Values estimated by a neural network for possibly hypothetical materials (not first-principles results):

ML-r²SCAN+rVV10 with HSE06 band edges run on F-43m InSb(110) on Fm-3m LiF(100) finished: valence offset (film less substrate) = 5.1 eV